Machine-learning estimates, not calculations

compound	symmetry	system	method	result
SiC	-	Bi on C moving with a neighbouring V_C, q = -2, 4H	ML-predicted r2SCAN	long-range migration barrier 4.03 eV
zinc-blende InP	F-43m	S on P's site next to W on In's site	ML-HSE06	E_B (neutral) 0.5 eV
monoclinic HfO2	P21/c	1NN complex of Br occupying one O site with a single Na interstitial	ML-HSE06	binding energy of the pair in charge state -2 0.41 eV
alpha-quartz SiO2	P3221	Na on Si's site next to Zr on Si's site	surrogate HSE06	binding energy for Na_Si(-3) + Zr_Si(0) → Na_Si–Zr_Si(-3) 0.25 eV